Q: What does ML-r2SCAN meta-GGA give for the InGaP2 (110)–PdH interface?
A: The areal energy density of the interface is -0.2 J/m2.

Q: What does ML-r2SCAN meta-GGA give for Al2O3 with a crystalline Cr3Ta metal gate (remark: a learned potential made the glass; this method failed a lab check)?
A: The effective workfunction Φ_eff is 4.0 eV.

Q: What does ML-r²SCAN+rVV10 give for SrLaPS [R3m]?
A: The electron effective mass is 0.4 m₀.

Q: What does ML-r²SCAN+rVV10 give for P4/nmm SnO(001) on Pnnm FeSe2(101) (remark: this method failed a lab check)?
A: The ideal work of separation (W_sep) is 0.5 J/m2.